Neither calculated nor measured, every value below is a machine-learned model's estimate of what the named method would find. Some random noise has been added.

Property: minimum segregation energy (interface minus semiconductor interior, at the most favourable site); system: the Al-on-Si substitution at the boundary between Si (001) and a film of Pt₂Ge (remark: an idealized interface); surrogate r²SCAN value: -1.66 eV.
The value we adopt for the surrogate r²SCAN interface segregation energy (lowest-energy interface site minus semiconductor bulk site) of the Mo₂C/Si (110) interface with a single Sn atom replacing Si (remark: an idealized interface) is -0.27 eV.
For a system consisting of a single Co interstitial sitting between the Y₅Sn₃ (relaxed from COD 1527516) film and the Si (001) surface (remark: an idealized interface), the surrogate r²SCAN segregation energy (negative when the best interface site is more stable than a site inside the semiconductor) is about -2.1 eV.
At the surrogate r²SCAN level, the segregation energy (minimum dopant energy over interface sites minus its energy within the semiconductor) for a single N interstitial at the boundary between Si (001) and a film of Nb₃Ge (A15) (remark: an idealized interface) is about -2.24 eV.
Next is S at an interstitial site in the interfacial region of Ti₃Pt₅/Si (111) (remark: an idealized interface), where surrogate r²SCAN puts the interface segregation energy at -1.7 eV.
Next is As at a site normally held by Si where Cd meets Si (111) (remark: an idealized interface), where surrogate r²SCAN puts the segregation energy (final minus initial energy as the dopant leaves the semiconductor interior for the best interface site) at about -1.2 eV.
In surrogate r²SCAN, the interface segregation energy (lowest-energy interface site minus semiconductor bulk site) associated with one Sb atom in place of a host Si atom placed at the a-In₀.₈Nb₀.₂O₁.₇-on-Si (001) interface (remark: an idealized interface; a learned potential made the glass) is about -1.0 eV.
The dopant segregation energy for an extra H atom between lattice sites at the plane of contact between a-Ta₀.₈B₀.₂O₂.₃ and Si₃Ge (001) (remark: an idealized interface; a learned potential made the glass), according to surrogate r²SCAN, is -1.6 eV.
Surrogate r²SCAN interfacial segregation energy (energy at the preferred interface site, taking the semiconductor interior as zero) for vanadium at an interstitial site at the interface that SiGe (110) forms with HfSi (remark: an idealized interface): -2.43 eV.
